# Learned estimates of DFT results for materials that may not exist

amorphous Si57Co37P6
functional: ML-r2SCAN
remark: a learned potential made the glass; the modulus is about 15% above a fully relaxed glass's
modulus of elasticity: 162 GPa

amorphous Fe52B21Nb27
functional: ML-r2SCAN
remark: a learned potential made the glass; the modulus is about 15% above a fully relaxed glass's
modulus of elasticity: 166 GPa

glassy tungsten hafnium niobium tantalum oxide (Hf/(W+Hf+Nb+Ta) = 0.25, Nb/(W+Hf+Nb+Ta) = 0.1, Ta/(W+Hf+Nb+Ta) = 0.1)
functional: ML-r2SCAN+rVV10
remark: a learned potential made the glass
modulus of elasticity: 50.6 GPa

melt-quenched amorphous Ta-Sr (48 at.% Sr, balance Ta)
functional: ML-r2SCAN
remark: a learned potential made the glass; the modulus is about 15% above a fully relaxed glass's
modulus of elasticity: 29.2 GPa

amorphous Co54Zr46 oxide
functional: ML-r2SCAN+rVV10
remark: a learned potential made the glass
modulus of elasticity: 121 GPa

glassy hafnium yttrium tantalum oxide (Y/(Hf+Y+Ta) = 0.32, Ta/(Hf+Y+Ta) = 0.29)
functional: ML-r2SCAN+rVV10
remark: a learned potential made the glass
modulus of elasticity: 123 GPa

amorphous Al55Nb28Ta17 oxide
functional: ML-r2SCAN+rVV10
remark: a learned potential made the glass
modulus of elasticity: 113 GPa

glassy silicon aluminum tantalum oxide (Al/(Si+Al+Ta) = 0.17, Ta/(Si+Al+Ta) = 0.16)
functional: ML-r2SCAN+rVV10
remark: a learned potential made the glass
modulus of elasticity: 68 GPa

amorphous Si94Sn6 oxide
functional: ML-r2SCAN+rVV10
remark: a learned potential made the glass
modulus of elasticity: 67 GPa

glassy As-Te-Zr (27 at.% Te and 14 at.% Zr, balance As)
functional: ML-r2SCAN+rVV10
remark: a learned potential made the glass
modulus of elasticity: 30.7 GPa

glassy S-Si-Ge (25 at.% Si and 10 at.% Ge, balance S)
functional: ML-r2SCAN+rVV10
remark: a learned potential made the glass
modulus of elasticity: 13.3 GPa

glassy Ge-Si-S (22 at.% Si and 19 at.% S, balance Ge)
functional: ML-r2SCAN+rVV10
remark: a learned potential made the glass
modulus of elasticity: 79 GPa

glassy Se-Ge-Sb (35 at.% Ge and 23 at.% Sb, balance Se)
functional: ML-r2SCAN+rVV10
remark: a learned potential made the glass
modulus of elasticity: 29.7 GPa

glassy Te-Sb-Mg (24 at.% Sb and 21 at.% Mg, balance Te)
functional: ML-r2SCAN+rVV10
remark: a learned potential made the glass
modulus of elasticity: 26.1 GPa

glassy hafnium lanthanum aluminum oxide (La/(Hf+La+Al) = 0.17, Al/(Hf+La+Al) = 0.16)
functional: ML-r2SCAN+rVV10
remark: a learned potential made the glass
modulus of elasticity: 132 GPa

amorphous Al59Ti15Zr14La12 oxide
functional: ML-r2SCAN+rVV10
remark: a learned potential made the glass
modulus of elasticity: 130 GPa